Crystal  Symmetry  System  Theory  Remark  Result
KRb2In3AsO9  P21/c  -  ML-r2SCAN  -  shear modulus 25.1 GPa
CuScSrSeS2  Cm, #8  -  ML-r2SCAN  without LO-TO splitting  highest Γ-point phonon frequency 310 cm⁻¹
MgZn4Sb2Se4S4  Cm  -  ML-r²SCAN+rVV10  -  predicted band gap Eg 1.67 eV
Ga2AsSb(110) with an YIr2 overlayer  -  -  ML-r²SCAN with HSE06 band edges  this method failed a lab check  electron injection barrier 0.05 eV
Y3Mg6TePd28  Pm  -  ML-PBEsol  -  shear modulus 47.3 GPa
CWO5  C2/c, #15  -  ML-r2SCAN  -  clamped-ion permittivity ε∞ computed with the r2SCAN functional 4.19
PdRe2O8  Fddd  (012) surface  ML-r2SCAN  -  surface energy 0.21 J/m²
YZr3Fe4Ge6B4  Cccm  -  ML-r2SCAN  -  formation energy from the elements -0.50 eV/atom
junction between Zn0.5625Mg0.4375S0.375Te0.625 and In0.25Al0.75As0.1875Sb0.8125 on In0.125Al0.875Sb(001)  -  -  ML-HSE06 with spin–orbit coupling  this method failed a lab check  barrier height for electrons going from Zn0.5625Mg0.4375S0.375Te0.625 to In0.25Al0.75As0.1875Sb0.8125 0.26 eV
BaSi4O9  Ama2, #40  -  ML-r2SCAN  without LO-TO splitting  highest Γ-point phonon frequency 1168 cm⁻¹
CaTa2O6 (calcium tantalum oxide)  C2221, #20  Ca vacancy (V_Ca) diffusion, ion charge: 2, path: the easiest  ML-r²SCAN on a learned potential's paths  -  Em 2.36 eV
stack with a mixed oxide of europium (50%) and lanthanum (50%) between amorphous SiO2 and amorphous HfO2  -  -  ML-r2SCAN  a learned potential made the glass; this method failed a lab check; the HfO2 is largely crystalline  threshold voltage shift -0.547 V
NiFe2Te2O8F2  P1, #1  -  ML-r²SCAN+U  without LO-TO splitting  highest Γ-point phonon frequency 775 cm⁻¹
BaMg2CuAgGe4  Pm  -  ML-r2SCAN  -  ωp 4.02 eV
Ge/In0.0625Al0.4375Ga0.5As on GaAs(001)  -  -  ML-HSE06 with spin–orbit coupling  this method failed a lab check  barrier height for holes going from Ge to In0.0625Al0.4375Ga0.5As 0.81 eV
junction between InGaAs (In content 18.75%) and InGaAs (In content 50%) on GaAs(001)  -  -  ML-HSE06 with spin–orbit coupling  this method failed a lab check  barrier height for electrons going from In0.1875Ga0.8125As to In0.5Ga0.5As -0.16 eV
Cr(110) in contact with valentinite-type Sb2O3(100)  -  -  ML-r²SCAN+rVV10 with HSE06 band edges  -  electron injection barrier 1.03 eV
bilayer Nb2PdS6  -  -  ML-r²SCAN+rVV10  this method failed a lab check  interfacial work of separation 0.350 J/m²
Fe3Ag6P18Pt3Au26  C2/m, #12  -  ML-r2SCAN  -  predicted band gap Eg 0.00 eV
amorphous 29Al2O3·40SrO·31GeO2  -  -  ML-r2SCAN  a learned potential made the glass  predicted band gap (tail states included) 3.84 eV
Ga2Zr2O7/single-layer MoTe2 interface  -  -  ML-r²SCAN with hybrid band edges  a learned potential made the glass; this method failed a lab check  conduction band offset (Ga2Zr2O7 relative to MoTe2) 0.98 eV
C10H12Cl4CoSe2  P-1, #2  -  ML-r²SCAN+rVV10  -  predicted band gap Eg 1.61 eV
C5H4O2  Pna21, #33  -  ML-r2SCAN  -  isotropic average of the lattice thermal conductivity tensor at 300 K without isotopic disorder (phonon Boltzmann equation, r2SCAN meta-GGA) 1.86 W m⁻¹ K⁻¹
a-SiO2/ZrO_x/a-HfO2  -  -  ML-r2SCAN  a learned potential made the glass; this method failed a lab check; the HfO2 is largely crystalline  threshold voltage shift -0.091 V
Sn2TiUK2Cl12  P3m1, #156  -  ML-r²SCAN+U+rVV10  -  electron effective mass m* 18.3 m_e
AlAgGeO4  I-4, #82  -  ML-r2SCAN  -  predicted band gap Eg 2.19 eV
MgCo2 intermetallic  P63/mmc, #194  (10-12) surface  ML-r2SCAN  -  workfunction 3.80 eV
Sc3Ga2Cu3Ag3 intermetallic  P4/m, #83  (111) surface  ML-r2SCAN  -  surface energy 1.43 J/m²
W2BiS4Cl2F  P1, #1  -  ML-r2SCAN  -  predicted band gap Eg 1.43 eV
Cd2SeTe(110) with a PtPb4 overlayer  -  -  ML-r2SCAN  -  interfacial energy per unit area (γ_int) 0.38 J/m²
1:2 ordered perovskite Ta2NiSr3O9  -  -  ML-r²SCAN+U and HSE06  -  ε∞ 4.12
SbPtPd  Pnma  (201) surface  ML-r2SCAN  -  workfunction 4.70 eV